## TaNb6Ru5 (space group Immm, #71)
ML-r²SCAN results
estimated electronic band gap: 0.00 eV

## ZnMo2F8 (space group P-1)
ML-r²SCAN+U+rVV10 results
estimated electronic band gap: 3.76 eV

## CeYAl2O6 (space group R32)
ML-r²SCAN+U results
estimated electronic band gap: 1.82 eV

## GeSb6 (space group R-3m, #166)
ML-r²SCAN+rVV10 results
estimated electronic band gap: 0.00 eV

## Hf4N5 (space group R-3m, #166)
ML-r²SCAN results
estimated electronic band gap: 0.00 eV

## Ba6IrCu (space group P-31c)
ML-r²SCAN results
estimated electronic band gap: 0.00 eV

## Ba2ZnIrO6 (space group Fm-3m, #225)
ML-r²SCAN results
estimated electronic band gap: 0.61 eV

## BiF3 (space group Pmmn)
ML-r²SCAN+U results
estimated electronic band gap: 5.28 eV

## Al4Ga2Co6Tc3 (space group I4/mmm, #139)
ML-r²SCAN results
estimated electronic band gap: 0.00 eV

## ZrI2Br (space group C2/m)
ML-r²SCAN results
estimated electronic band gap: 0.41 eV

## BaSrZn2S4 (space group P312, #149)
ML-r²SCAN+rVV10 results
estimated electronic band gap: 2.43 eV

## Ti2O4(OH) (space group C2/m)
ML-r²SCAN+U results
estimated electronic band gap: 2.75 eV